{"compound": "NiMg5O6(11-1) slab", "space_group": "No. 12", "method": "ML-r²SCAN", "adsorption energy of H by r2SCAN [eV]": 0.65}
{"compound": "Bi2GeSe5", "space_group": "No. 191", "method": "ML-HSE06", "estimated band gap [eV]": 0.00}
{"compound": "Cs8Cr3TeO16", "space_group": "Pm", "method": "ML-r2SCAN+U", "mean electron effective mass [electron masses]": 23.8}
{"compound": "Bi4Nb3AsO16", "space_group": "No. 52", "system": "Nb-on-Bi antisite, at the chemical potential limit most favorable to the defect", "method": "ML-r2SCAN with HSE06 band edges", "remark": "further charges may be stable", "formation energy with Fermi level in mid gap [eV]": 0.96}
{"compound": "molybdenum (Mo)", "space_group": "No. 217", "system": "dilute Sn solute", "method": "ML-r²SCAN", "heat of solution from its element [eV]": 0.47}
{"compound": "MoAl12", "space_group": "Im-3", "system": "Al and Mo on each other's sites, charge: 0", "method": "ML-r²SCAN", "energy to exchange two nearby atoms [eV]": 1.95}
{"compound": "glassy Ca62Mo20Ti12Te6 (at.%)", "method": "ML-r²SCAN", "remark": "a learned potential made the glass; the modulus is about 15% above a fully relaxed glass's", "Young's modulus [GPa]": 24.8}
{"compound": "Au(100) contact to monolayer ZrS2", "method": "ML-r2SCAN+rVV10", "unrelaxed work of separation [J/m²]": 0.73}
{"compound": "FeNi3 on a ZnO(0001) substrate", "method": "ML-r²SCAN", "interface energy [J/m²]": 2.29}
{"compound": "glassy ZnO–Ga2O3–In2O3 (81.7 mol% ZnO, 11.2 mol% Ga2O3, 7.1 mol% In2O3)", "method": "ML-r2SCAN+rVV10", "remark": "a learned potential made the glass", "Young's modulus [GPa]": 95}
{"compound": "ytterbium arsenide (YbAs)", "space_group": "No. 225", "system": "neutral As vacancy, As-rich", "method": "ML-r²SCAN", "formation energy [eV]": 2.17}
{"compound": "SnTlCe6C2", "space_group": "No. 221", "method": "ML-HSE06", "estimated band gap [eV]": 0.00}
{"compound": "glassy Si7As8Te22Se63 (at.%)", "method": "ML-r2SCAN+D3", "remark": "a learned potential made the glass", "formation energy [eV/atom]": -0.03}
{"compound": "CuInP2Se6", "space_group": "R-3", "method": "ML-r2SCAN+rVV10", "estimated band gap [eV]": 1.03}
{"compound": "Cu12U3O36S5", "space_group": "No. 6", "method": "ML-r2SCAN+U", "formation energy [eV per atom]": -1.54}
{"compound": "ZnSi2B12", "space_group": "No. 62", "system": "N substituting for B", "method": "ML-r2SCAN with HSE06 band edges", "remark": "further charges may be stable", "transition level above valence band (+1/0) [eV]": 1.40}